Estimated by a model fitted to DFT

Within ML-r2SCAN+rVV10, Cmcm TaB(111) with a P-6m2 WN(10-10) overlayer is found to have a work of separation of 3 J/m².